Machine-learning estimates, not calculations

Task: estimate the estimated HSE06 result for a complex of a C_O substitution and fluorine replacing an oxygen atom in wurtzite ZnO in P63mc (remark: shallow levels aren't counted).
Answer: location of ε(+3/+1) above the valence band edge 0.38 eV

Task: estimate the estimated HSE06 result for the nearest-neighbour pair of an interstitial Be atom and one P atom in place of a host O atom in β-Ga2O3.
Answer: fixed-charge binding energy for P_O(+1) + Be_i(+2) → P_O–Be_i(+3) -0.39 eV

Q: What does ML-predicted HSE06 give for C on Hf's site next to Si on Hf's site in HfO2 in Pca21?
A: The defect-pair binding energy for C_Hf(0) + Si_Hf(0) → C_Hf–Si_Hf(0) is 1.23 eV.

Task: estimate the ML-predicted HSE06 result for the As-on-Al substitution and one K atom in place of a host Al atom side by side in α-Al2O3 in R-3c.
Answer: stabilization energy of the pair in As_Al(-2) + K_Al(-2) → As_Al–K_Al(-4) -1 eV

Task: estimate the ML-estimated HSE06 result for the Si_O substitutional defect adjacent to one Ta atom in place of a host Zn atom in crystalline InGaZnO4, with Ga and Zn ordered in rows.
Answer: pair binding energy (Si_O(0) + Ta_Zn(+3) → Si_O–Ta_Zn(+3)) 0.76 eV

Task: estimate the ML-predicted HSE06 result for a Ga_Ti substitution paired with an extra, interstitial sodium atom in rutile TiO2 (remark: shallow levels aren't counted).
Answer: +1/0 ionization level above the VBM 0.3 eV

Q: What does ML-predicted HSE06 give for substitutional O on the Si site adjacent to Sb on the Si sublattice in zircon-type HfSiO4 (remark: shallow levels aren't counted)?
A: The (-3/-5) level measured from the valence band maximum is 6.04 eV.

Task: estimate the ML-r2SCAN result for Ga_int in the 0 charge state in Si3N4 in P63/m (β-phase).
Answer: migration barrier 0.29 eV

Task: estimate the surrogate r2SCAN result for As interstitial, q = -1 in bixbyite In2O3.
Answer: rate-limiting migration barrier 1.43 eV

Task: estimate the surrogate r2SCAN result for As(C) diffusing via V(C) in charge state -2 in 4H-SiC.
Answer: migration barrier 3.53 eV

Task: estimate the estimated HSE06 result for W at a site normally held by In directly beside the Sr-on-In substitution in zinc-blende InP (remark: shallow levels aren't counted).
Answer: transition level above valence band (+1/0) 0.96 eV

Q: What does ML-predicted r2SCAN give for Ge_i in charge state 0 in ZrSiO4 (zircon-type)?
A: The hopping barrier for long-range diffusion is 0.62 eV.

Q: What does ML-predicted HSE06 give for La on Al's site next to W on Al's site in rhombohedral perovskite LaAlO3 (remark: shallow levels aren't counted)?
A: The -1/-2 transition level relative to the CBM (downward) is 0.03 eV.

Q: What does surrogate HSE06 give for a single Mn atom replacing Ga with the Fe_Ga substitutional defect as its nearest neighbour in wurtzite GaN in P63mc (remark: shallow levels aren't counted)?
A: The +2/+1 level relative to the VBM is 0.22 eV.

Q: What does ML-predicted HSE06 give for the Cl_N-H_i complex in wurtzite AlN (remark: shallow levels aren't counted)?
A: The E(+3/+1) − E_VBM is 1.94 eV.

Q: What does ML-predicted r2SCAN give for Br atom at an interstitial site [-1] in fluorite CaF2?
A: The migration energy is 0.86 eV.

Q: What does surrogate HSE06 give for a complex of a single La atom replacing Mo and the As-on-Mo substitution at nearest-neighbour separation in 2H-MoS2?
A: The binding energy (Fermi level at mid-gap) is 0.25 eV.

Task: estimate the ML-estimated HSE06 result for Cl occupying one As site in the first coordination shell of Ni at an interstitial site in zinc-blende AlAs (remark: shallow levels aren't counted).
Answer: ε(+1/0) referenced to the valence band edge 1.33 eV

Q: What does ML-estimated HSE06 give for one F atom in an interstitial position as a nearest neighbour of an extra Li atom between lattice sites in silicon?
A: The binding energy (positive if they attract) (Fermi level at the valence band's top) is -0.14 eV.

Task: estimate the ML-HSE06 result for a nearest-neighbor pair of zirconium in place of one silicon atom and a lithium atom occupying a silicon site in alpha-quartz SiO2.
Answer: energy released by the reaction Li_Si(-3) + Zr_Si(0) → Li_Si–Zr_Si(-3) 0.42 eV

Q: What does estimated HSE06 give for the F_O-N_O complex in bixbyite Sc2O3 (remark: shallow levels aren't counted)?
A: The transition level above valence band (+1/0) is 1.85 eV.

Task: estimate the ML-predicted HSE06 result for a single Hf atom replacing Sn in the first coordination shell of Lu occupying one Sn site in alpha-SnO in P4/nmm.
Answer: binding energy (positive if they attract) (between neutral defects) 0.05 eV

Task: estimate the ML-estimated HSE06 result for a Cl interstitial beside a Ge_B substitution in zinc-blende BAs.
Answer: association energy for Ge_B(+1) + Cl_i(0) → Ge_B–Cl_i(+1) 0.07 eV

Task: estimate the estimated HSE06 result for the S_Se-Si_Se pair in zinc-blende ZnSe in F-43m (remark: shallow levels aren't counted).
Answer: +2/0 level, VBM-referenced 0.19 eV